ML-r2SCAN meta-GGA predicts that tetragonal intermetallic YZr9Al2 in No. 139 has a formation energy per atom of -0.14 eV/atom. ML-r2SCAN meta-GGA predicts that SrAu2K2 in P4/nmm has a formation energy per atom of -0.40 eV/atom. ML-r2SCAN meta-GGA predicts that orthorhombic intermetallic WNiPd in No. 63 has a formation energy per atom of -0.02 eV/atom. ML-r²SCAN+U gives Mn2Hf3Sb(PO4)6 in R3 a formation energy per atom of -2.79 eV/atom.